Output of a DFT surrogate:

Within ML-r²SCAN+rVV10, a-Sr–Hf–O–N (26 at.% Sr, 20.4 at.% Hf, 26.8 at.% O and 26.8 at.% N) (remark: a learned potential made the glass) is found to have a density (d) of 6.47 g/cm^3. Within ML-r²SCAN+rVV10, Na3Li3P2 (P212121) is found to have a κ_L (avg., isotopically pure, 300 K, r2SCAN-BTE) of 1.29 W/m·K. the interface between LaS and GaN(10-10) was studied in ML-r²SCAN with HSE06 band edges (remark: this method failed a lab check), where its barrier height Φ_Bn equals 0.82 eV. the interface of Al0.6875Ga0.3125P0.625Sb0.375 with In0.0625Ga0.9375As0.8125P0.1875 on InP(001) was studied in ML-HSE06+SOC (remark: this method failed a lab check), where its valence-band offset (Al0.6875Ga0.3125P0.625Sb0.375 minus In0.0625Ga0.9375As0.8125P0.1875) equals -0.11 eV. Within ML-r²SCAN on a learned potential's paths, Zn migration by the vacancy mechanism in ZnSn2O5 (Cmcm) (charge: 2, path: the easiest) is found to have a migration energy of 1.40 eV. a crystalline NbTaN2 electrode on a-ZrO2 was studied in ML-DFT (r2SCAN) (remark: a learned potential made the glass; this method failed a lab check), where its effective metal work function equals 3.89 eV. Within ML-DFT (r2SCAN), zinc zirconate(10-14) (No. 148) (from the bulk band edges) is found to have a valence band maximum below the vacuum level of 7.41 eV. ordered BaTe0.2S0.8 (No. 71) was studied in ML-r²SCAN+rVV10, where its average electron effective mass equals 0.44 m₀. lanthanum fluoride(11-22) (No. 157) was studied in ML-DFT (r2SCAN), where its valence band maximum below the vacuum level equals 8.56 eV. Within ML-DFT (r2SCAN), the (010) surface of Mn2Ti2Sn3 (Pnma) is found to have a work function of 4.34 eV. Within ML-r²SCAN with HSE06 band edges, Ta3B4 on β-Ga2O3(100) (remark: this method failed a lab check) is found to have a barrier height Φ_Bn of 0.34 eV. ReCo2CuN (No. 123) was studied in ML-DFT (r2SCAN), where its plasma energy equals 3.56 eV.